Machine-learning estimates for possibly hypothetical materials (not calculations)

With ML-r2SCAN, we obtain for FeGa2Al [Cmcm] a C_abs/V of a small sphere in water (400–700 nm) of 7.1 μm²/μm³.
With ML-r2SCAN, we obtain for monoclinic Pd3Hf2Se4 [C2/m, no. 12] a C_abs/V of a small sphere in water (400–700 nm) of 11 μm²/μm³.
With ML-r2SCAN, we obtain for BaMgAu [I4/mmm] a C_abs/V of a small sphere in water (400–700 nm) of 32 μm²/μm³.
Calculations on tetragonal Rh8Co [I4/mmm, no. 139] with ML-r2SCAN yield a C_abs/V of a small sphere in water (400–700 nm) of 7.0 μm²/μm³.
Calculations on hexagonal Sc8Pb2N7 [P63/mmc, no. 194] with ML-r2SCAN+rVV10 yield a C_abs/V of a small sphere in water (400–700 nm) of 22 μm²/μm³.
Calculations on hexagonal BiNdLa2F2 [P-6m2, no. 187] with ML-r2SCAN yield a C_abs/V of a small sphere in water (400–700 nm) of 16 μm²/μm³.
Calculations on La2RhO4 [I4/mmm] with ML-r2SCAN yield a C_abs/V of a small sphere in water (400–700 nm) of 5.5 μm²/μm³.
With ML-r2SCAN, we obtain for tetragonal ZnGaAg2Sr [I4mm, no. 107] a C_abs/V of a small sphere in water (400–700 nm) of 27 μm²/μm³.